Machine-learning estimates, not calculations

{"compound": "magnesium diboride (10-11) (P6/mmm) with a tantalum diboride (10-12) (P6/mmm) overlayer", "method": "surrogate r2SCAN+rVV10", "work of separation per unit area [J/m²]": 3.34}
{"compound": "platinum manganese (110) (P4/mmm) with a V3B2(100) (P4/mbm) overlayer", "method": "surrogate r2SCAN+rVV10", "work of separation per unit area [J/m²]": 4.58}
{"compound": "calcium stannate (10-14) (R-3) with an aluminum arsenide (110) (F-43m) overlayer", "method": "surrogate r2SCAN+rVV10", "work of separation per unit area [J/m²]": 1.9}
{"compound": "Ccce AuSn4(010) on P4/nmm AgLaOS(001)", "method": "surrogate r2SCAN+rVV10", "remark": "this method failed a lab check: work of separation", "work of separation per unit area [J/m²]": 1.23}
{"compound": "strontium carbonate (101) (Pnma) with a magnesium silicon nitride (010) (Pna2_1) overlayer", "method": "surrogate r2SCAN+rVV10", "work of separation per unit area [J/m²]": 1.15}
{"compound": "Sr3P2O8(01-12) (R-3m) with a CsS(101) (Immm) overlayer", "method": "surrogate r2SCAN+rVV10", "work of separation per unit area [J/m²]": 0.74}
{"compound": "P63/mmc Tb(0001) on P-3m1 Pr2O2S(0001)", "method": "surrogate r2SCAN+rVV10", "remark": "this method failed a lab check: work of separation", "work of separation per unit area [J/m²]": 1.95}
{"compound": "cesium azide (100) (I4/mcm) with a TlErS2(0001) (R-3m) overlayer", "method": "surrogate r2SCAN+rVV10", "work of separation per unit area [J/m²]": 0.23}
{"compound": "P63/mmc Ru(0001) on Pm-3m SmRh(111)", "method": "surrogate r2SCAN+rVV10", "work of separation per unit area [J/m²]": 3.67}
{"compound": "fluorite-structured nickel disilicide (111) with an iridium(001) overlayer", "method": "surrogate r2SCAN+rVV10", "remark": "this method has passed no lab check, and failed one on pairs that react", "interface separation energy [J/m²]": 4.66}
{"compound": "Pm-3m ScAl3(100) on I4/mmm Pt2Si(101)", "method": "surrogate r2SCAN+rVV10", "work of separation per unit area [J/m²]": 3.17}
{"compound": "barium oxide (100) (Fm-3m) with a NbRh3(100) (Pm-3m) overlayer", "method": "surrogate r2SCAN+rVV10", "remark": "this method failed a lab check: work of separation", "work of separation per unit area [J/m²]": 2.35}
{"compound": "I41/a CaZnF4(001) on R-3c NdAlO3(10-14)", "method": "surrogate r2SCAN+rVV10", "work of separation per unit area [J/m²]": 1.64}
{"compound": "P4/nmm CuMnAs(100) on P6/mmm YGa2(10-11)", "method": "surrogate r2SCAN+rVV10", "work of separation per unit area [J/m²]": 1.96}
{"compound": "P6/mmm LaZn5(11-21) on Pnma SrCaSi(100)", "method": "surrogate r2SCAN+rVV10", "remark": "this method failed a lab check: work of separation", "work of separation per unit area [J/m²]": 1.42}
{"compound": "potassium auride oxide (100) (Pm-3m) with a LuRh2(100) (Fd-3m) overlayer", "method": "surrogate r2SCAN+rVV10", "remark": "this method failed a lab check: work of separation", "work of separation per unit area [J/m²]": 1.29}
{"compound": "BaAgP(10-10) (P6_3/mmc) with a titanium dioxide (100) (P4_2/mnm) overlayer", "method": "surrogate r2SCAN+rVV10", "work of separation per unit area [J/m²]": 0.54}
{"compound": "boron subarsenide (10-11) (R-3m) with a chromium(110) (Im-3m) overlayer", "method": "surrogate r2SCAN+rVV10", "remark": "this method failed a lab check: work of separation", "work of separation per unit area [J/m²]": 3.86}
{"compound": "Mg2PN3(100) (Cmc2_1) with a MgB9N(0001) (R-3m) overlayer", "method": "surrogate r2SCAN+rVV10", "work of separation per unit area [J/m²]": 1.38}
{"compound": "Fd-3m MgAl2O4(110) on Fm-3m NaBr(110)", "method": "surrogate r2SCAN+rVV10", "work of separation per unit area [J/m²]": 0.74}
{"compound": "magnesium silicon arsenide (001) (I-42d) with a ruthenium(10-10) (P6_3/mmc) overlayer", "method": "surrogate r2SCAN+rVV10", "remark": "this method failed a lab check: work of separation", "work of separation per unit area [J/m²]": 3.18}
{"compound": "Pt6Si5(001) (P2_1/m) with a V8N(100) (P4_2/mnm) overlayer", "method": "surrogate r2SCAN+rVV10", "work of separation per unit area [J/m²]": 4.72}
{"compound": "cesium lead fluoride (110) (Pm-3m) with a platinum diphosphide (110) (Pa-3) overlayer", "method": "surrogate r2SCAN+rVV10", "work of separation per unit area [J/m²]": 0.67}
{"compound": "P63/mmc Ti(10-10) on Immm Nb3B4(001)", "method": "surrogate r2SCAN+rVV10", "work of separation per unit area [J/m²]": 4.61}
{"compound": "manganese dioxide (100) (P4_2/mnm) with a neodymium monosulfide (100) (Fm-3m) overlayer", "method": "surrogate r2SCAN+rVV10", "remark": "this method failed a lab check: work of separation", "work of separation per unit area [J/m²]": 2.19}
{"compound": "potassium niobate (010) (Amm2) with a scandium fluoride (100) (Pm-3m) overlayer", "method": "surrogate r2SCAN+rVV10", "work of separation per unit area [J/m²]": 1.52}
{"compound": "RuAl(110) on In2O3(11−20) (corundum structure)", "method": "surrogate r2SCAN+rVV10", "remark": "this method failed a lab check: a work of adhesion's change between two substrates", "interface separation energy [J/m²]": 2.51}
{"compound": "Ba2PCl(10-14) (R-3m) with an indium arsenide (110) (F-43m) overlayer", "method": "surrogate r2SCAN+rVV10", "work of separation per unit area [J/m²]": 0.61}
{"compound": "Pnma Co2Si(001) on I4/mmm In(001)", "method": "surrogate r2SCAN+rVV10", "work of separation per unit area [J/m²]": 2.19}
{"compound": "dysprosium chloride (010) (Cmcm) with a copper disulfide (110) (Pa-3) overlayer", "method": "surrogate r2SCAN+rVV10", "remark": "this method failed a lab check: work of separation", "work of separation per unit area [J/m²]": 0.15}
{"compound": "V3Ge(111) (Pm-3n) with a titanium(0001) (P6_3/mmc) overlayer", "method": "surrogate r2SCAN+rVV10", "work of separation per unit area [J/m²]": 4.38}
{"compound": "copper indium diselenide (110) (I-42d) with a rhodium(110) (Fm-3m) overlayer", "method": "surrogate r2SCAN+rVV10", "remark": "this method failed a lab check: work of separation", "work of separation per unit area [J/m²]": 2.46}